Approximate values: calculated results with some random noise added.

In the approximate r²SCAN description of a native O interstitial complexed with H in an interstitial position in bixbyite indium oxide (Ia3̄), the metastable (0/+) charge transition level above the VBM is about 0.71 eV.
Turning to Sn migration by the vacancy mechanism in NiSi (Pnma, orthorhombic, on Ni's site, paired with a vacancy of Ni), the approximate r²SCAN highest solute-jump saddle-point energy E_sp amounts to about 2.43 eV.
We report the approximate r²SCAN per-defect segregation energy for a (10-15) grain boundary in Ru, second form, with its tight atom taken out as about -1.6 eV.
Note that the approximate r²SCAN bulk-to-interface segregation energy ΔE_seg (In₀.₅Ga₀.₅As bulk reference) for interfacial As-site Se in the In₀.₅Al₀.₅As/In₀.₅Ga₀.₅As(001) heterostructure (0.72×10¹⁴ per cm²) is 0.04 eV.
The predicted metastable (3-/2-) charge transition level above the VBM for an O vacancy complexed with a Sr-for-Hf substitution in o-hafnium oxide (Pca2₁), using approximate r²SCAN, is 5.02 eV.
For Pdᵢ diffusion in AlN (aluminum nitride) (P6₃mc, wurtzite, neutral charge state), approximate r²SCAN gives the migration energy barrier E_m parallel to the (0 0 1) plane as about 1.28 eV.
In the case of substitutional Ga on Ge or Si sites at the Si₀.₅Ge₀.₅/Ge(001) interface (1.55×10¹⁴ per cm²) (remark: the alloy is an ordered stand-in), the bulk-to-interface segregation energy ΔE_seg (Si₀.₅Ge₀.₅ bulk reference) from approximate r²SCAN is -0.2 eV.
With the approximate r2SCAN (Ansatz, unrelaxed, k points: 4, spin orbit: False) functional, the electron SBH shift for the Sn-on-Si substitution with 6 Ti and 2 Si neighbours in the film of the a-Ti₀.₅₀Si₀.₅₀-on-Si contact (site 1, sample 11) works out to -0.06 eV.
System: diffusion of In-site Al via In vacancies in InP (indium phosphide) (F4̄3m, zinc-blende, 3- charge state); functional: approximate r²SCAN; 3D migration energy barrier E_m: 3.0 eV.
Approximate r²SCAN metastable (2-/-) charge transition level above the VBM for a La vacancy complexed with a N-for-O substitution in rhombohedral lanthanum aluminate (R3̄c): about 1.5 eV.
For reference, the approximate r²SCAN three-dimensional diffusion barrier (upper limit) for diffusion of O-site N via O vacancies in Al₂O₃ (alumina) (C2/m, θ-phase, 1- charge state) (remark: At the highest saddle the closed shell isn't the lowest electronic state) is about 5.54 eV.
The approximate HSE result for the association energy for V_Hf′′′′ + Hᵢ• ⇌ (V_Hf-Hᵢ)′′′ (> 0 is attractive) of a vacancy of Hf next to interstitial H in monoclinic HfO2 (P21/c) (remark: v_Hf(-4) may not be converged) is about 2.6 eV.
In approximate HSE, the association energy for neutral defects (> 0 is attractive) associated with H in an interstitial position complexed with a Zn-for-In substitution in zinc-blende indium phosphide is about 1.87 eV.
Evaluating the change in the band discontinuities ΔE_v and ΔE_c (In₀.₂₅Ga₀.₇₅N minus GaN) for Cl_i at the In₀.₂₅Ga₀.₇₅N/GaN(0001) heterointerface (2.85×10¹⁴ per cm²) with approximate HSE gives 1.01 eV.
At the approximate HSE level, the 3D migration energy barrier E_m for O migration by the vacancy mechanism in Si (Fd-3m, diamond-cubic, on Si's site, paired with a vacancy of Si, charge 0, unpaired electrons: 2) (remark: If the spin changes on the way, to 0 unpaired electrons, the barrier in r2SCAN could be as low as 1.97 eV; If the spin changes on the way, to 0 unpaired electrons, the barrier in HSE06 could be as low as 2.16 eV; In r2SCAN, in the smaller cell, this record's own spin lies at only 1.89 eV at the highest saddle of the path with 0 unpaired electrons) is about 2.3 eV.
Approximate r2SCAN (VASP, relaxed) electron SBH shift for Sb for Si in plane 2 (site 2, with 1 Zr and 4 Si as neighbours) at a contact of amorphous Zr0.50Si0.50 on Si, sample 2: -0.25 eV.
In this work, the per-defect segregation energy for a Σ11(113) grain boundary in Ir with N in hole 1, in a 2-fold cell at the approximate r²SCAN level is 0.39 eV.
Approximate HSE | a Ta-for-Hf substitution complexed with a Sr-for-Hf substitution in polar orthorhombic hafnium oxide (Pca2₁) (remark: some electrons of Sr_Hf–Ta_Hf(-4) may be the host's own) | metastable (4-/3-) charge transition level below the CBM | about 0.77 eV
